{"formula": "monoclinic Al3BN4", "sg": "#8", "xc": "ML-DFT-HSE06", "optical anisotropy Δn": 0.04}
{"formula": "cubic Ca2LaYMg4", "sg": "#225", "xc": "ML-DFT-r2SCAN", "R at the reflectance dip [%]": 49}
{"formula": "tetragonal LaZnAl3", "sg": "#107", "xc": "ML-DFT-r2SCAN", "elastic constant C66 [GPa]": 58}
{"formula": "monoclinic MgSc2Al3CuSe9", "sg": "#14", "xc": "ML-DFT-r2SCAN", "electron effective mass along c [m_0]": 2.4}
{"formula": "monoclinic Rb3Co(CO)6", "sg": "#14", "xc": "ML-r²SCAN shifted to the HSE06 gap", "static electronic birefringence": 0.05}
{"formula": "tetragonal HgZnSn2P4", "sg": "#121", "xc": "ML-r²SCAN+rVV10 shifted to the HSE06 gap", "optical birefringence at 589 nm": 0.10}
{"formula": "triclinic Ba2Sr2TbB3O10", "sg": "#2", "xc": "ML-DFT-r2SCAN", "electron effective mass including polaronic renormalisation [m_0]": 1.2}
{"formula": "Cd3As4Se12Br2", "sg": "R-3", "xc": "ML-r²SCAN+rVV10", "net magnetic moment μ [μB per atom]": 0.00}